Machine-learned estimates follow: all values approximate what the named method would give, and none is a calculation or measurement. Some random noise has been added.

Question: For Sb at a site normally held by Ga and a single Si atom replacing P side by side in zinc-blende GaP, what is the binding energy (drop in energy from two distant neutral defects to one neutral pair) in ML-predicted HSE06? Answer: about 2.4 eV.
Our ML-predicted HSE06 estimate of the pair binding strength (energy by which the neutral pair lies below its separate neutral constituents) for a complex of P substituting for Se and the Sc-on-Zn substitution at nearest-neighbour separation in ZnSe (F-43m) is about 2.56 eV.
In the case of a pair of adjacent defects in La2O3 comprising the C_i defect and Cl at an interstitial site, the neutral binding energy (referenced to the two isolated neutral defects, positive if pairing is favoured) from ML-predicted HSE06 is about 2.16 eV.
Here the association energy (energy released on pairing, with all species neutral) for the 1NN complex of Fe at an interstitial site with the Fe_i defect in GaP is given by ML-predicted HSE06 as 2.02 eV.
Based on ML-predicted HSE06, the neutral-pair binding energy for a defect pair in zinc-blende GaP with an interstitial Pd atom next to the Cl interstitial is estimated at 1.4 eV.
In ML-predicted HSE06, the defect-defect binding energy associated with the Ta_Ga substitutional defect in the first coordination shell of one Pt atom in place of a host Ga atom in GaP (remark: all defects neutral) is about 1.1 eV.
[ML-predicted HSE06] The pair stabilization energy (energy saved by combining two neutral defects into a neutral complex) for Sb occupying one Se site with the Na adatom as its nearest neighbour in monolayer MoSe2 is about 1.87 eV.
We consider Si at a site normally held by S directly beside substitutional O on the S site in monolayer MoS2, for which the ML-predicted HSE06 binding energy (separated minus paired, all defects neutral) is 0.0 eV.
Method: ML-predicted HSE06; property: binding energy (drop in energy from two distant neutral defects to one neutral pair); structure: Ni at a site normally held by Al and substitutional Ba on the La site on neighbouring sites in rhombohedral LaAlO3; value: 0.4 eV.
In ML-predicted HSE06, the neutral-pair binding energy (positive when the pair is more stable than its separate neutral parts) associated with rutile SnO2 with the Ru_i defect sitting right next to Mn at an interstitial site is 0.2 eV.
The ML-predicted HSE06 prediction for the binding energy (drop in energy from two distant neutral defects to one neutral pair) of the first-neighbour pair formed by one Fe atom in place of a host Sn atom and one Hf atom in an interstitial position in litharge-type SnO is about 1.3 eV.
Note that the ML-predicted HSE06 pair binding energy for the first-neighbour pair formed by an adsorbed Au atom and substitutional B on the Mo site in monolayer MoSe2 (remark: all defects neutral) is 2.16 eV.
We consider a complex of an interstitial vanadium atom and Ru on the La sublattice at nearest-neighbour separation in LaAlO3 (R-3c), for which the ML-predicted HSE06 defect binding energy (pair and separate parts all uncharged, positive means bound) is 5.84 eV.
ML-predicted HSE06 puts the neutral complex binding energy for ZnS (F-43m) with a single C interstitial sitting right next to a single Fe atom replacing Zn at 4.15 eV.
The binding energy (neutral pair relative to its separate neutral parts, positive if bound) for a complex of an adsorbed Nb atom and a single Pd adatom at nearest-neighbour separation in monolayer WS2, according to ML-predicted HSE06, is about 1.0 eV.
The neutral complex binding energy that ML-predicted HSE06 assigns to Cr at an interstitial site immediately neighbouring Ni at an interstitial site in InP (F-43m) is about 1.04 eV.
